## Rh2Sb/6H-SiC(0001) contact
ML-r2SCAN with HSE06 band edges results
remark: this method failed a lab check
ΦBn: 1.14 eV

## GaScCa3Sr6P8 [#115], diffusion of interstitial scandium, ion charge: 3, path: the easiest
ML-r2SCAN on a learned potential's paths results
migration barrier: 1.04 eV